Surrogate-model predictions

Formula	Functional	Remark	Result
HoTl(111) (Pm-3m) on a V₂AlC(0001) (P6₃/mmc) substrate	ML-predicted r²SCAN+rVV10	-	work per unit area to separate the interface into two free surfaces 3.06 J/m^2
Pb(001) in contact with B-type pentoxide-structured Nb₂O₅(111)	ML-predicted r²SCAN+rVV10	this method failed a lab check: a work of adhesion's change between two substrates	reversible work per unit area to separate the interface into two free surfaces 0.42 J/m^2
MoO₂(101) (P4₂/mnm) on a CaP(10-10) (P-62m) substrate	ML-predicted r²SCAN+rVV10	this method failed a lab check: work of separation	work per unit area to separate the interface into two free surfaces 2.08 J/m^2
Pt₂Si(101) (I4/mmm) on a Pt₂Te₃(0001) (R-3m) substrate	ML-predicted r²SCAN+rVV10	-	work per unit area to separate the interface into two free surfaces 1.63 J/m^2